Calculated results with some random noise added

approximate HSE06 predicts that Lu substituting for Hf paired with W on the Hf site in monoclinic HfO2 has a binding energy with pair and constituents neutral of 3.3 eV.